Estimates, from a fitted model

Table. ML-estimated bulk modulus [GPa].
CsTl$_{3}$ = 16.9
Sc$_{2}$CrFe$_{4}$ReO$_{12}$ = 168
Cu$_{3}$Se$_{3}$O$_{10}$ = 52
LiNb$_{2}$CoO$_{7}$ = 127
Ba$_{2}$Sr$_{0.04}$Na$_{0.96}$Cu$_{3}$O$_{6}$ = 81
TiBrSe = 23.3
AsSb$_{2}$ (No. 129) = 43.3
CaSn(BiO3)2 = 98